Machine-learning estimates, not calculations

Compound & Functional & Work per unit area to separate the interface into two free surfaces [J/m²] \\
\hline
Pm-3m BaSnO3(110) on R-3m B6P(01-12) & ML-r2SCAN+rVV10 & 2.88 \\